Estimates from a network trained on simulations for real and hypothetical materials:

With an ML model of the study of a defect (r²SCAN, against HSE06's band edges), we obtain for the Se$_\text{i}$ defect in CdMgP$_{4}$Si$_{2}$ (space group I$\bar{4}$) (remark: further charges may be stable) a defect's formation energy in mid-gap, under the growth that favours it of 2.9 eV.